Predictions of a model fitted to DFT for known or invented materials (not simulated directly)

Calculations on Sc2Si2O7 (scandium disilicate) in P-1, #2 (temperature: 300) with ML-r2SCAN yield an average lattice thermal conductivity κ_L at 300 K without isotope scattering (Boltzmann transport equation, r2SCAN) of 4 W/(m K).
Calculations on TlSc5S8 in C2/m (temperature: 300) with ML-r2SCAN yield an average lattice thermal conductivity κ_L at 300 K without isotope scattering (Boltzmann transport equation, r2SCAN) of 1.3 W/(m K).
Calculations on ordered BaZrTe0.25Se0.75S2 in Pnma, #62 with ML-r2SCAN+rVV10 yield an average lattice thermal conductivity κ_L at 300 K without isotope scattering (Boltzmann transport equation, r2SCAN) of 1.2 W/(m K).
With ML-r2SCAN+rVV10, we obtain for CeSe2Br2 in C2/m an average lattice thermal conductivity κ_L at 300 K without isotope scattering (Boltzmann transport equation, r2SCAN) of 1.4 W/(m K).
With ML-r2SCAN, we obtain for SrZrSb2O8 in P6_3/m, #176 (at T = 300 K) a κ_lat without phonon-isotope scattering of 4 W/(m K).
With ML-r2SCAN, we obtain for AlSbO4 in P21/c (at 300 K) a κ_lat without phonon-isotope scattering of 27 W/(m K).
Calculations on Ba2SmNbO6 (barium samarium niobate) in P2_1/c, #14 (at T = 300 K) with ML-r2SCAN yield a κ_lat without phonon-isotope scattering of 1.7 W/(m K).
Calculations on Ba2ZrTa2GeO11 in P-1, #2 with ML-r2SCAN yield an average lattice thermal conductivity κ_L at 300 K without isotope scattering (Boltzmann transport equation, r2SCAN) of 2.5 W/(m K).
Calculations on Rb8SnSb4 in Fd-3m (temperature: 300) with ML-r2SCAN yield an average lattice thermal conductivity κ_L at 300 K without isotope scattering (Boltzmann transport equation, r2SCAN) of 0.5 W/(m K).
Calculations on Nb2CrCoSnAs in R3m, #160 (temperature: 300) with ML-r2SCAN+rVV10 yield an average lattice thermal conductivity κ_L at 300 K without isotope scattering (Boltzmann transport equation, r2SCAN) of 23 W/(m K).
With ML-r2SCAN+rVV10, we obtain for Mg3Si2Te6 in P-43m, #215 an average lattice thermal conductivity κ_L at 300 K without isotope scattering (Boltzmann transport equation, r2SCAN) of 2.5 W/(m K).
With ML-r2SCAN, we obtain for LiPdGaF6 in P-31c, #163 (at T = 300 K) a κ_lat without phonon-isotope scattering of 6 W/(m K).
With ML-r2SCAN, we obtain for Lu9Al2GaS18 in P-1, #2 an average lattice thermal conductivity κ_L at 300 K without isotope scattering (Boltzmann transport equation, r2SCAN) of 2.3 W/(m K).
With ML-r2SCAN+rVV10, we obtain for RbLuS2 in R-3m, #166 (at T = 300 K) a κ_lat without phonon-isotope scattering of 5 W/(m K).
With ML-r2SCAN+rVV10, we obtain for Tl2SrTe2 in R-3m, #166 (at T = 300 K) a κ_lat without phonon-isotope scattering of 1.1 W/(m K).
With ML-r2SCAN+rVV10, we obtain for MgPo (magnesium polonide) in P6_3/mmc, #194 (at T = 300 K) a κ_lat without phonon-isotope scattering of 1.9 W/(m K).
With ML-r2SCAN, we obtain for BaMg2AlO4F in I4/mcm, #140 an average lattice thermal conductivity κ_L at 300 K without isotope scattering (Boltzmann transport equation, r2SCAN) of 5 W/(m K).
Calculations on MgCuSiGeAs3 in P-1 (temperature: 300) with ML-r2SCAN yield an average lattice thermal conductivity κ_L at 300 K without isotope scattering (Boltzmann transport equation, r2SCAN) of 2.2 W/(m K).
With ML-r2SCAN+U+rVV10, we obtain for Tl2Sn(H2P2O7)2·2H2O in P-1 (at 300 K) a κ_lat without phonon-isotope scattering of 0.7 W/(m K).
With ML-r2SCAN, we obtain for Al4SiC4 in Pnma, #62 (temperature: 300) an average lattice thermal conductivity κ_L at 300 K without isotope scattering (Boltzmann transport equation, r2SCAN) of 19 W/(m K).
Calculations on TlGaAl2S5 in Pna2_1, #33 (temperature: 300) with ML-r2SCAN yield an average lattice thermal conductivity κ_L at 300 K without isotope scattering (Boltzmann transport equation, r2SCAN) of 0.5 W/(m K).
With ML-r2SCAN+rVV10, we obtain for Sr2CdAs2 in Cmc2_1, #36 an average lattice thermal conductivity κ_L at 300 K without isotope scattering (Boltzmann transport equation, r2SCAN) of 1.9 W/(m K).
Calculations on Fr5VO5 in Pbcm with ML-r2SCAN yield an average lattice thermal conductivity κ_L at 300 K without isotope scattering (Boltzmann transport equation, r2SCAN) of 0.5 W/(m K).
Calculations on Sr2CdSb2 in Cmc2_1, #36 (at T = 300 K) with ML-r2SCAN+rVV10 yield a κ_lat without phonon-isotope scattering of 1.3 W/(m K).